Approximate values from a learned model (not simulated directly).

[ML-r2SCAN] K2In2Bi2Sb5As (P21/m), temperature: 300: mean lattice thermal conductivity with one isotope of each element at 300 K by the Boltzmann equation in r2SCAN = 0.9 W/(m K)